Predictions of a model fitted to DFT (not simulated directly)

- NbAs(001) (I4$_1$md)/CoAsS(010) (Pca2$_1$) interface: ML-r2SCAN+rVV10 with HSE06 band edges (remark: this method failed a lab check) Schottky barrier to the conduction band 0.76 eV
- Th(100) (Fm-3m)/LaAlO$_3$(100) (Pm-3m) interface, fit 3: ML-r2SCAN+rVV10 with HSE06 band edges (remark: this method failed a lab check) Schottky barrier to the conduction band 0.53 eV